Properties predicted by machine learning for known or invented materials (not simulated directly)

Task: estimate the ML-r²SCAN+rVV10 result for Ba<sub>16</sub>CoCu<sub>15</sub>Sb<sub>32</sub> (I-42m).
Answer: largest atom-resolved magnetic moment 1.8 μB

Q: What does ML-r²SCAN+U give for Br<sub>3</sub>FMn<sub>2</sub> (C2/m)?
A: The largest atom-resolved magnetic moment is 4 μB.

Q: What does ML-r2SCAN give for FeCu2B (#140)?
A: The largest atom-resolved magnetic moment is 2.3 μB.

Task: estimate the ML-r2SCAN result for Cu<sub>2</sub>Y (I4<sub>1</sub>/amd).
Answer: largest atom-resolved magnetic moment 0.09 μB